Properties predicted by machine learning for real and hypothetical materials (not calculations):

We ran ML-DFT (r2SCAN) on orthorhombic Cu2Ga (Cmcm) and found that its plasmonic quality factor −ε1/ε2 at 633 nm is 0.62.
We ran ML-DFT (r2SCAN) on NaSc3Ir2Ga (I4/mmm) and found that its magnetization is 0.020 T.